Surrogate-model predictions

When the Br_N-V_Si complex in beta-Si3N4 is calculated with surrogate HSE06, the binding energy of the 0 complex is 5.53 eV.

We ran ML-HSE06 on a complex of a Ta atom occupying a Zn site and an extra, interstitial O atom in InGaZnO4 in P2/m (an ordered alloy) and found that its E_B (neutral) is 2.51 eV.

When a Sc_Si substitution paired with an Y atom occupying a Si site in sinoite (Si2N2O) is calculated with ML-estimated HSE06, the binding energy (positive if they attract) (Sc_Si(-1) + Y_Si(0) → Sc_Si–Y_Si(-1)) is 0.39 eV.

We ran ML-HSE06 on P on Se's site next to P on Se's site in 2H-WSe2 in P63/mmc and found that its binding energy with the Fermi level at the conduction band's bottom is -0.25 eV.

We ran ML-predicted r2SCAN on interstitial N in charge state -1 in hafnon, HfSiO4 and found that its migration enthalpy is 1.21 eV.

When the -2 state of Te_F bound to a nearest-neighbour F vacancy in YF3 in Pnma (orthorhombic) is calculated with ML-estimated HSE06, the kinetic barrier to long-range diffusion is 2.61 eV.

We ran ML-estimated HSE06 on substitutional Sn on the Ga sublattice paired with a Ni atom at an interstitial site in wurtzite GaN in P63mc and found that its stabilization energy of the pair in Sn_Ga(+1) + Ni_i(0) → Sn_Ga–Ni_i(+1) is 0.05 eV.

When a Sc_Hf substitution paired with a manganese atom at an interstitial site in polar orthorhombic HfO2 is calculated with surrogate HSE06, the binding energy (positive if they attract) (Sc_Hf(-1) + Mn_i(+2) → Sc_Hf–Mn_i(+1)) is 0.72 eV.

We ran estimated HSE06 on B at a site normally held by Si in the first coordination shell of the P_Si substitutional defect in SiGe, ordered as zinc blende (the real alloy is random) and found that its binding energy (positive if they attract) (B_Si(-1) + P_Si(+1) → B_Si–P_Si(0)) is 0.28 eV.

When an extra, interstitial chlorine atom paired with a lithium atom at an interstitial site in corundum (Al2O3) is calculated with ML-HSE06, the binding energy (positive if they attract) (between neutral defects) is 4.43 eV.

When La migration by the vacancy mechanism in MgO in Fm-3m (rock-salt, on Mg's site, paired with a vacancy of Mg, charge -1) is calculated with ML-predicted r2SCAN, the migration enthalpy is 3.11 eV.

When an extra Cu atom between lattice sites and the O monovacancy side by side in cassiterite (SnO2) is calculated with ML-predicted HSE06 (remark: shallow levels aren't counted), the E_C − ε(+4/+3) is 2.16 eV.